Estimates, from a fitted model

# ML-estimated energy of formation [eV/atom]; ML-estimated shear modulus [gigapascals]; ML-estimated atomic volume [Å³]; ML-estimated thermal conductivity [W/(cm K)]
Rb7Pb3Cl19 -1.6, 6.1, 30, 0.0069
Cu2Pt -0.12, 63, 12.9, 1.69
DyNb3In3Ni6 -0.29, 57, 15.8, 0.118
MgBi (P6_3/mmc, no. 194) -0.27, 15.2, 29, 0.139
AgSb2 0.01, 20.7, 25, 0.166
Pm-3n GeTi3 -0.48, 63, 16.2, 0.127
MgH8I2O4 (Pbcn, no. 60) -1.1, 8.4, 14.1, 0.0138
La2Al17 -0.24, 44.7, 19.2, 0.340